Machine-learning estimates, not calculations

Calculations on Si diffusing interstitially in rhombohedral YOF (q = +4) with ML-r²SCAN yield a migration barrier of 2.28 eV. Calculations on the complex formed by a Cd atom occupying a Hf lattice site and a Si vacancy in hafnon (HfSiO4) with estimated HSE yield a binding energy for Cd_Hf^{-2} + V_Si^{-4} → (Cd_Hf-V_Si)^{-6} (energy cost of separating the pair) of -2.01 eV. With ML-HSE, we obtain for diffusion of O-site Se via O vacancies in monoclinic ZrO2 (q = 0) a migration barrier of 2.89 eV. With ML-predicted HSE, we obtain for S on N's site next to interstitial Li in BN in F-43m a binding energy for S_N^{+1} + Li_i^{-1} → (S_N-Li_i)^{0} (energy cost of separating the pair) of 1.77 eV. With ML-HSE, we obtain for W on Sr's site next to a vacancy of O in tetragonal SrTiO3 in I4/mcm a binding energy for W_Sr^{+4} + V_O^{+2} → (W_Sr-V_O)^{+6} (energy cost of separating the pair) of 0.01 eV. Calculations on Sn diffusing interstitially in zinc-blende ZnTe (q = +2) with ML-estimated r²SCAN yield a migration barrier of 1.05 eV. Calculations on B on C's site next to Sb on C's site in C in Fd-3m with ML-predicted HSE yield a binding energy for E_F at midgap (energy cost of separating the pair) of 0.92 eV. Calculations on Zn on Y's site next to a vacancy of Y in cubic Y2O3 in Ia-3 with estimated HSE (remark: shallow levels aren't counted) yield a (0/−1) charge transition level below the CBM of 4.13 eV. With ML-predicted r²SCAN, we obtain for N migration by the interstitial mechanism in GaP in F-43m (zinc-blende, charge +2) a migration barrier of 1.48 eV. Calculations on the complex formed by Sb at a substitutional site and the Cu interstitial in diamond cubic Si in Fd-3m, cubic with ML-HSE yield a binding energy for E_F at the CBM (energy cost of separating the pair) of 0.25 eV. Calculations on the complex formed by a C atom occupying an Al lattice site and an In atom occupying an Al lattice site in alpha-Al2O3 with ML-HSE yield a binding energy for C_Al^{-1} + In_Al^{0} → (C_Al-In_Al)^{-1} (energy cost of separating the pair) of 0.55 eV. Calculations on the complex formed by a Br atom occupying an O lattice site and a Sr atom occupying a Hf lattice site in baddeleyite-type HfO2 with ML-estimated HSE yield a binding energy for Br_O^{+1} + Sr_Hf^{0} → (Br_O-Sr_Hf)^{+1} (energy cost of separating the pair) of 1.45 eV.